Machine-learning estimates, not calculations

- polar orthorhombic HfO2, complex of tantalum substituting for hafnium and tungsten substituting for hafnium: estimated HSE06 binding energy (positive if they attract) (Ta_Hf(0) + W_Hf(-3) → Ta_Hf–W_Hf(-3)) 0.6 eV